Estimates, from a fitted model

Columns: ML-estimated band gap [eV]; ML-estimated bulk modulus [GPa]
NaCaGe3NO6 | 4.4, 74
CeC3N5 | 3.1, 63
La3Ge5.76Si0.24N11 | 3.3, 142
BaAgPSe4 | 2.4, 29.5
Lu0.65Yb0.35VO4 | 3.6, 147
Gd2Sn2S7 | 1.6, 72
VCuS2 | 0.73, 96
Na2TeWO6 | 3.9, 42.4
SnPbS1.98O0.02 | 1.2, 35.6
AgC6Cl6 | 3.4, 13.0
Cs2ZnS2 | 4.0, 21.2
TbNbS4 | 1.6, 81
KSbTe2 | 0.50, 24.1
BaCoSF | 1.3, 62
AgAl0.5Ga0.5S2 | 3.0, 69
B0.97Al0.03P | 2.1, 165